Properties predicted by machine learning for possibly hypothetical materials (not calculations):

According to ML-r²SCAN+rVV10, amorphous Hf63Al37 oxynitride with 20% N (remark: a learned potential made the glass) has a Young's modulus of 162 GPa.
At the ML-r²SCAN+rVV10 level, non-crystalline Sn0.33In0.31Ge0.26Al0.1Ox (remark: a learned potential made the glass) shows a Young's modulus of 108 GPa.